# Estimates from a network trained on simulations for materials that may not exist (not calculations)

| Crystal | Space group | Theory | Remark | Result |
|---|---|---|---|---|
| amorphous HfO2/Mg3Zr interface | - | ML-DFT-r2SCAN | a learned potential made the glass; this method failed a lab check | effective metal work function 3.28 eV |
| cubic Li2S(111)/hexagonal GaN(11-20) interface | - | ML-r2SCAN+rVV10 | this method failed a lab check | ideal work of separation (W_sep) 0.88 J/m2 |
| Ti4Tl3Cu9 | P21/c | ML-DFT-r2SCAN | - | intrinsic resistivity at 300 K 73 micro-ohm cm |
| Pd(111) in contact with LiTaO3(11−20) | - | ML-r2SCAN+rVV10 with HSE06 band edges | - | electron Schottky barrier 1.97 eV |
| amorphous C83H17 at 2.171 g/cm³ | - | ML-r2SCAN+rVV10 | a learned potential made the glass | formation energy per atom (E_form) 0.41 eV per atom |
| CaMgTe2 | P2/m | ML-DFT-r2SCAN | - | ion-clamped dielectric constant (r²SCAN) 5.84 |
| MgTi2S4 | C2/m | ML-DFT-r2SCAN | - | bulk modulus B 72 GPa |
| P2S3 | P21/c | ML-r2SCAN+rVV10 | - | hole effective mass mh* 1.64 m₀ |
| a-La24.5Al18.5O42.2N14.8 | - | ML-r2SCAN with HSE06's shift | a learned potential made the glass; this method failed a lab check | estimated Tauc gap 3.66 eV |
| MnCoGa2 | P21/c | ML-DFT-r2SCAN | - | Drude plasma frequency 2.09 eV |
| amorphous Ni26Fe40Si23B11 | - | ML-DFT-r2SCAN | a learned potential made the glass; the modulus is about 15% above a fully relaxed glass's | Young's modulus 157 GPa |
| CsBa2AsO3F6 | P1 | ML-DFT-r2SCAN | - | estimated bandgap 4.38 eV |